Compound & System & Functional & E$_{surf}$ [J m⁻²] \\
\hline
cubic SmH$_2$ & (110) facet & ML-r2SCAN & 1.05 \\